Surrogate-model predictions for known or invented materials:

Compound, Space group, System, Theory, Remark, Result
(3-2-12) Sr6YAl(TlO3)6 surface, R-3, from the bulk band edges, ML-r2SCAN, -, VBM depth below vacuum 5.46 eV
Zn12TiSi5O24, P1, -, ML-r2SCAN, -, elastic shear modulus 39.5 GPa
Ag2In2TeS3, C2, N dopant on a S site (N_S), ML-DD-RSH-CAM, further charges may be stable, (0/-) level relative to the valence band maximum 0.60 eV
ScB12/Ge(110), -, -, ML-r2SCAN with HSE06 band edges, this method failed a lab check, φBn 0.44 eV
Ti(0001) deposited on TiO2(101) (P4_2/mnm), -, -, ML-r2SCAN+rVV10 with HSE06 band edges, this method failed a lab check, φBn 0.42 eV
(012) SrZn2As surface, Pmmn, -, ML-r2SCAN, -, work function 3.35 eV
Sc3Ti6Al5Pt6, Cmcm, -, ML-r2SCAN, -, bulk modulus B0 148 GPa
Ba2SrCu2, P4/mbm, "neutral Ba vacancy (V_Ba), under barium-rich conditions", ML-r2SCAN, -, formation energy 1.29 eV
Se3Cl2, P21/c, -, ML-r2SCAN+rVV10, -, elastic shear modulus 6.8 GPa
GaAs0.4375P0.5625/Al0.875Ga0.125As0.8125P0.1875 on GaAs(001), -, -, ML-HSE06 with spin–orbit coupling, this method failed a lab check, valence band step from Al0.875Ga0.125As0.8125P0.1875 to GaAs0.4375P0.5625 0.42 eV
(001) NbSnSb surface, P4/nmm, -, ML-r2SCAN, -, meta-GGA (r2SCAN) adsorption energy for *H 0.09 eV
amorphous Hf60Si20Y12Zr8 oxide, -, -, ML-r2SCAN with HSE06's shift, a learned potential made the glass; this method failed a lab check, estimated optical band gap (Tauc) 5.59 eV
La7Ni2Ag, P4/mbm, -, ML-r2SCAN, -, bulk modulus B0 37.8 GPa
Mg2AsF, I4_1/amd, Dy dopant on a Mg site (Dy_Mg), ML-HSE06, further charges may be stable; 4f levels left out, (+/0) level relative to the valence band maximum 2.14 eV
Si2SnGe3S6, P-1, at 300 K, ML-r2SCAN+rVV10, -, lattice thermal conductivity without isotope scattering 2.19 W/m-K
InSbSe, Pm, "O on Se's site, in the growth that favours it most", ML-r2SCAN+rVV10 with HSE06 band edges, further charges may be stable, midgap formation energy 0.85 eV
Al0.0625Ga0.9375Sb/AlAs0.3125Sb0.6875 on In0.125Al0.875Sb(001), -, -, ML-HSE06 with spin–orbit coupling, this method failed a lab check, valence band step from AlAs0.3125Sb0.6875 to Al0.0625Ga0.9375Sb 0.48 eV
Cr2SiB2, Cmmm, -, "ML-r2SCAN, from the Fermi surface", -, directionally averaged Drude plasma energy 3.04 eV
Pd2ZnAl, I4/mmm, -, ML-r2SCAN, -, free-carrier plasma frequency 7.77 eV
amorphous Ni87Si13 oxide, -, -, ML-r2SCAN with HSE06's shift, a learned potential made the glass; this method failed a lab check, estimated optical band gap (Tauc) 4.12 eV
YTeO3N, P-1, -, "ML-HSE06, on the structure from r2SCAN", -, ε∞ (HSE06) 3.92
a-Ge24Si9Te40Se27 (at.%), -, -, an ML model of a learned potential, -, mass density 4.57 g cm⁻³
Mg2In2AsPSe2, P-3, -, ML-r2SCAN and r2SCAN+rVV10, -, high-frequency dielectric constant 6.74
Tl4H9WSe10N3O4, P-1, -, ML-r2SCAN+rVV10, -, hole effective mass mh* 2.70 m_0
CuBa(OH)4, P2_1/c, -, ML-r2SCAN+U+rVV10, -, heat of formation -1.52 eV per atom
La5Al3Te3N6, Cm, "single Al ↔ La site swap, charge: 0", ML-r2SCAN, -, site-exchange energy for two neighboring atoms 3.39 eV
MgGa2HfO6, R3, -, ML-G0W0 with spin-orbit coupling, -, estimated VBM–CBM gap 6.15 eV
Na2MgTiCdO5, P-1, -, ML-r2SCAN, -, me* 1.06 m_0
Dy2Ir2Sn, P4/mbm, -, ML-r2SCAN, -, bulk modulus B0 123 GPa
K2Hf(BO3)2, R-3m, (0001) surface, ML-r2SCAN, -, VBM depth below vacuum 3.85 eV
PbF2(111)/Al(111) interface, -, -, ML-r2SCAN+rVV10 with HSE06 band edges, -, φBn 1.66 eV
Sr4Nd3SeO8, R3m, "neutral O vacancy (V_O), under oxygen-rich conditions", ML-r2SCAN, -, formation energy 4.90 eV